These calculated values have been blurred a little, so none is exact.

Question: For hydrogen diffusing interstitially in rhombohedral LiO3Ta (R3c, 1+ charge state), what is the migration barrier along [1 -1 -1] in approximate HSE06? Answer: 0.9 eV.
For reference, the approximate r²SCAN+rVV10 with HSE06 band edges barrier height for electrons going from AlF3 to RbYS2 for a rhombohedral RbYS2 (10-14)/rhombohedral AlF3 (11-20) heterostructure is -1.0 eV.
For a system consisting of Zn migration by the vacancy mechanism in GaSb (F-43m, zinc-blende, on Ga's site, paired with a vacancy of Ga, charge -4) (remark: The guest and the vacancy have formal charges of one sign, so they may repel, and be kept together only by the definition), the approximate r2SCAN ΔEm for 3D migration is about 1.69 eV.
The table lists the approximate HSE06 binding energy of the complex for neutral pair from neutral constituents (> 0 is attractive) for a vacancy of B next to interstitial H in cubic BAs (F-43m) as 2.31 eV.
Modelling substitutional Zn on the Si site at the GaP/Si(001) interface (1.69×10¹⁴ atoms/cm²) with approximate HSE06, one finds that the segregation energy relative to bulk silicon is about -0.87 eV.
If you need the binding energy of the complex for neutral pair from neutral constituents (> 0 is attractive) for P_C-N_C in C (Fd-3m), approximate HSE06 gives about 2.75 eV.
The approximate r2SCAN data give the segregation energy at the most favorable site for Au alloyed with Al (T = 700 K) as about -0.3 eV.
Approximate r2SCAN | Ca on Ga's site next to a vacancy of Ga in wurtzite GaN (P63mc) (remark: Ca_Ga–v_Ga(-4) may not be converged; Ca_Ga–v_Ga can rearrange into a lower defect) | trap level Et − Ev (-4/-3) | 1.8 eV
At the approximate r2SCAN level, the ideal work of separation with unrelaxed surfaces for a largely disordered CaMg gate on a-HfO2 (remark: a learned potential made the glass) is 2.19 J/m².
The approximate HSE06 prediction for the binding energy of the complex for neutral pair from neutral constituents (> 0 is attractive) of Sr_Hf-In_Hf in monoclinic HfO2 (remark: the host may rearrange around In_Hf–Sr_Hf(0); the host may rearrange around Sr_Hf(0)) is about 1.1 eV.
The approximate PBE0 trap level Et − Ev (0/+1) for Al on Si's site next to interstitial O in β-Si3N4 (P63/m) is about 0.03 eV.
For a Σ3(112) grain boundary in Mo with S at both interstitial site 2 and the roomy substitutional site (3-fold supercell), the average segregation energy per defect expected from approximate r2SCAN is about -0.8 eV.
When vacancy-assisted diffusion of substitutional germanium on lanthanum sites in hexagonal La2O3 (P-3m1, 2- charge state) (remark: The lowest form's or the saddle's largest moves, in the smaller cell and then in HSE06, add up to over 0.8 Å, so HSE06's value is less sure) is treated with approximate HSE06, the highest TS energy among impurity hops is 2.18 eV.
